These calculated values have been blurred a little, so none is exact

| Crystal | Symmetry | Case | Functional | Remark | Result |
|---|---|---|---|---|---|
| baddeleyite-type HfO2 | - | C on O's site next to interstitial Li | approximate HSE06 | - | ε(+1/0) above the valence band maximum 2.55 eV |
| 4H-SiC | - | Be on Si's site | approximate HSE06 | - | transition level above valence band (-1/-2) 1.54 eV |
| wurtzite GaN | P63mc | Be interstitial beside a Li atom occupying a Ga site | approximate HSE06 | Li_Ga–Be_i(0) can rearrange into a lower defect; Li_Ga–Be_i(0) is lower with its parts further apart; Li_Ga–Be_i can rearrange into a lower defect | +1/0 charge-state transition energy above the VBM 0.39 eV |
| hafnon (HfSiO4) | - | nearest-neighbour configuration of La at a site normally held by Hf and the P_Si substitutional defect | approximate HSE06 | La_Hf–P_Si(-4) has rearranged away from the named sites; some electrons of La_Hf–P_Si(-4) may be the host's own; La_Hf–P_Si(-4) may not be converged | -2/-4 level relative to the VBM 7.21 eV |
| diamond (C) | - | nearest-neighbor pair of an extra, interstitial H atom and a Mg_C substitution | approximate HSE06 | at or just beyond a band edge in HSE06 | transition level above valence band (+2/+1) -0.28 eV |
| beta-Ga2O3 | C2/m | 1NN complex of one In atom in place of a host Ga atom with the C-on-O substitution | approximate HSE06 | - | transition level above valence band (0/-1) 3.54 eV |
| sphalerite ZnTe | - | aluminum at a zinc site next to a vacant zinc site | approximate HSE06 | - | ε(0/-1) above the valence band maximum -0.08 eV |
| cuprite (Cu2O) | - | Zn substituting for Cu next to a missing O atom | approximate HSE06 | - | transition level above valence band (+1/0) 1.8 eV |